{"formula": "a-SiO2/(Lu,C)Ox/a-HfO2 (Lu:C = 75:25 in the interlayer)", "xc": "ML-r²SCAN", "remark": "a learned potential made the glass; this method failed a lab check; the HfO2 is largely crystalline", "threshold-voltage change (ΔVTH) [V]": -0.28}
{"formula": "InCo5SiHg5Te16", "sg": "P3m1, no. 156", "case": "at a temperature of 300 K", "xc": "ML-r²SCAN", "phonon thermal conductivity of the isotopically pure crystal [W/mK]": 1.1}
{"formula": "BaIn4Te7(20-1)", "sg": "P2_1, no. 4", "xc": "ML-r²SCAN", "ionization potential (IP) [eV]": 5.2}
{"formula": "ordered AgAlSe1.5S0.5", "sg": "C2, no. 5", "case": "at a temperature of 300 K", "xc": "ML-r²SCAN", "phonon thermal conductivity of the isotopically pure crystal [W/mK]": 0.7}
{"formula": "Mg2BiTiTaO8(111)", "sg": "C2, no. 5", "xc": "ML-r²SCAN", "ionization potential (IP) [eV]": 6.4}
{"formula": "Hf2Pd on c-BN(001)", "xc": "ML-r²SCAN with HSE06 band edges", "remark": "this method failed a lab check", "Schottky barrier to the conduction band [eV]": 3.0}
{"formula": "amorphous Si62Al38 oxynitride with 25% N", "xc": "ML-r²SCAN+rVV10", "remark": "a learned potential made the glass", "energy of formation ΔEf [eV/atom]": -2.5}
{"formula": "melt-quenched amorphous PbO–La2O3–Bi2O3–WO3 (46.6 mol% PbO, 18.5 mol% La2O3, 18.5 mol% Bi2O3, 16.4 mol% WO3)", "xc": "ML-r²SCAN+rVV10", "remark": "a learned potential made the glass", "material density [g/cm3]": 7.5}
{"formula": "NaTaO3/Ba0.5Ca0.5TiO3 heterojunction grown on NdScO3(001)", "xc": "an ML model of a dielectric-dependent hybrid + spin-orbit coupling", "remark": "this method failed a lab check", "valence band discontinuity ΔEv (positive if higher in the first layer) [eV]": -0.3}
{"formula": "HfFe2IrRh2Au", "sg": "Pm", "xc": "ML-r²SCAN", "bulk modulus [GPa]": 205}
{"formula": "Ge2SbSe3", "sg": "P21/m", "xc": "ML-r²SCAN+rVV10", "remark": "without LO-TO splitting", "ω_max(Γ) [cm^-1]": 256}
{"formula": "In0.0625Ga0.9375As/In0.125Al0.125Ga0.75P heterojunction grown on GaAs0.34P0.66(110)", "xc": "ML-HSE06 + spin-orbit coupling", "remark": "this method failed a lab check", "valence band discontinuity ΔEv (positive if higher in the first layer) [eV]": 0.8}